These notes report only estimates from a machine-learned model of what the named methods would give, not calculations or measurements. Some random noise has been added.

For a system consisting of the (Ru_Ti–Sb_O) defect complex in anatase TiO2, the ML-estimated HSE06 complex binding energy for neutral defects (positive if bound) is 2.39 eV.
The energy of segregation (dopant at the optimal interface site minus dopant in the semiconductor) obtained with ML-estimated r2SCAN for antimony substituting for Si sitting between the Ta₅Si₃ film and the Si(111) surface (remark: an idealized interface) is about -0.49 eV.
For the impurity-modified work of separation for Al₃Sc(111) on Ta₂C(011̄1) with fluorine impurities at 6.3e14 cm⁻² trapped beneath the film (remark: not checked against measurements), the ML-estimated r2SCAN value is about 1.0 J/m^2.
The bulk-to-interface transfer energy (dopant energy at the best interface site minus that in the semiconductor) that ML-estimated r2SCAN assigns to indium substituting for Si at the Si(111) face beneath a layer of IrGa (remark: an idealized interface) is -1.1 eV.
The ML-estimated HSE06 prediction for the binding energy of the complex (positive = bound) for neutral defects of a complex of the Pt interstitial and the Pt interstitial (Pt$_{i}$–Pt$_{i}$) in germanium is 1.4 eV.
ML-estimated HSE06 pairing energy (neutral defects, isolated defects minus complex) for the complex formed by W in an interstitial position and Ge at a substitutional site in silicon-I: 0.3 eV.
Property: interface segregation energy; system: the Sr₅Ge₃/Si(110) interface with substitutional magnesium on the Si site (remark: an idealized interface); ML-estimated r2SCAN value: -3.1 eV.
The segregation energy per dopant atom for sodium at an interstitial site sitting between the Na film and the Si(001) surface (remark: an idealized interface), according to ML-estimated r2SCAN, is about -0.82 eV.
Applied to carbon substituting for Ge at the Ge(111) face beneath a layer of GdSi₂ (ThSi2 type) (remark: an idealized interface), ML-estimated r2SCAN gives the dopant segregation energy (positive if the dopant prefers the semiconductor interior to every interface site) as about -1.07 eV.
Within ML-estimated HSE06, the trap binding energy (last interstitial only, all species neutral, positive if trapped) for interstitial gold bound to a complex of one vacancy and four Se on adjoining lattice sites in diamond-cubic germanium (Fd3̄m, No. 227) comes to about 2.0 eV.
If ML-estimated HSE06 is used for Pt_i–Cl_i in alpha-aluminum oxide, the resulting E_bind for neutral defects (positive means attraction) is 5.4 eV.
